Estimates for ideal, clean interfaces

Compound; Functional; Work of separation [J/m²]
413 MAX phase AlTi4N3 (0001)/B2 TbZn (110) interface; ML-predicted r²SCAN+rVV10; 3.26